About these data: all values are estimated by a machine-learned model of the named method and are neither calculated nor measured. Some random noise has been added.

We report the ML-predicted r2SCAN relaxed separation energy per unit area for the Au(111)/Mo-ended Mo3Si(001) (A15 structure) boundary decorated with 14.0 F atoms per square nanometre (remark: not checked against measurements) as 0.0 J/m2.
The entry for the Al_i defect at the plane of contact between NiB (relaxed from COD 9008947) and Si(110) (remark: an idealized interface) records the ML-predicted r2SCAN dopant segregation energy as about -2.7 eV.
For Pt(001) in contact with delafossite-type PtCoO2(11-20) across an interface containing 6.9 atoms/nm² of S (remark: not checked against measurements), the ML-predicted r2SCAN relaxed work of separation (impurity left on the energetically preferred surface) is 1.2 J/m2.
Method: ML-predicted r2SCAN+rVV10; property: separation energy per unit area (after relaxation, impurity kept on the side that minimizes the energy); structure: Sn(100) in contact with rock salt-type SrO(110) across an interface containing Cr impurities at 5.4e14 cm⁻² (remark: this method failed a lab check: a work of adhesion's change between two substrates); value: about 1.3 J/m².
According to ML-predicted HSE06, the pair stabilization energy (energy saved by combining two neutral defects into a neutral complex) for α-Al2O3 containing As substituting for O and an extra Ru atom between lattice sites as nearest neighbours equals about 5.36 eV.
In the case of the 1NN complex of the Nb adatom with Co on the W sublattice in monolayer WSe2, the neutral-pair binding energy from ML-predicted HSE06 is about 3.9 eV.
The ML-predicted r2SCAN+rVV10 prediction for the work of separation of a layer of NiAl(110) on a substrate of MnP-type NiSi(111) with an amount of B equivalent to 1/4 ML sandwiched between them (remark: this method has passed no lab check, and failed one on pairs that react) is 3.0 J/m2.
Density functional theory with ML-predicted r2SCAN puts the work of separation (relaxed, with the impurity staying on whichever surface gives the lower energy) for a layer of Au(111) on a substrate of zircon-type YVO4(100) with N at 1/4 monolayer coverage sandwiched between them (remark: not checked against measurements) at about 0.1 J/m2.
Within the ML-predicted HSE06 approximation, the interstitial detachment energy (cost of moving the added interstitial far from the cluster, all species neutral) for a vacancy whose nearest neighbours include four Ge in Si after capturing vanadium at an interstitial site takes the value 2.6 eV.
For In(101) on Mn5Si3-type Ti5Si3(10-10) with B at 12.3 atoms per nm² where the two meet (remark: not checked against measurements), the work of separation after relaxation expected from ML-predicted r2SCAN is 0.8 J/m².
The ML-predicted r2SCAN number for the segregation energy per atom (most stable interface position minus a position inside the semiconductor) of the Pt interstitial placed at the MgGa2-on-Si(111) interface (remark: an idealized interface) is -2.58 eV.
Going by ML-predicted HSE06, the complex binding energy (sum of the two neutral formation energies minus that of the neutral pair) for an interstitial Cr atom with Te occupying one Ge site as its nearest neighbour in germanium should be 0.7 eV.
For the first-neighbour pair formed by S at an interstitial site and Al on the Ge sublattice in SiGe, ordered as zinc blende (the real alloy is random), the pair binding strength (energy by which the neutral pair lies below its separate neutral constituents) expected from ML-predicted HSE06 is 0.7 eV.
Modelling Ir(111)/B-ended VB2(0001) (aluminium diboride structure) with an amount of B equivalent to 1/3 ML between film and substrate (remark: not checked against measurements) with ML-predicted r2SCAN, one finds that the relaxed adhesion energy (work per area to split the interface, minimized over which surface keeps the impurity) is about 3.3 J/m2.
